LaAl0.75Lu0.25O3/YScO3 on NdScO3(001)
functional: an ML model of a dielectric-dependent hybrid + SOC
remark: this method failed a lab check
valence-band edge of LaAl0.75Lu0.25O3 above that of YScO3: 0.15 eV

YGa0.25Lu0.75O3/BaHf0.25Ti0.75O3 heterostructure on SrTiO3(001)
functional: an ML model of a dielectric-dependent hybrid + SOC
remark: this method failed a lab check
valence-band edge of YGa0.25Lu0.75O3 above that of BaHf0.25Ti0.75O3: 0.41 eV